Learned estimates of DFT results (not simulated directly).

ML-HSE06+SOC gives the ZnTe0.0625S0.9375/gallium phosphide heterojunction (substrate: In0.125Al0.875As(001)) (remark: this method failed a lab check) a conduction band offset of the second layer with respect to the first layer of -0.13 eV.
ML-HSE06+SOC gives the In0.375Ga0.625As0.8125Sb0.1875/In0.0625Al0.9375As0.875Sb0.125 heterojunction (substrate: In0.3125Ga0.6875Sb(001)) (remark: this method failed a lab check) a conduction band offset of the second layer with respect to the first layer of 0.77 eV.